Estimates for ideal, clean interfaces

compound  method  work of separation (WoS) [J/m²]
W(111) (Im-3m) on hexagonal AlB2(10-11)  ML-r2SCAN+rVV10  4.02
cubic Nb3Au(100) on orthorhombic Ni2Si(100)  ML-r2SCAN+rVV10  4.59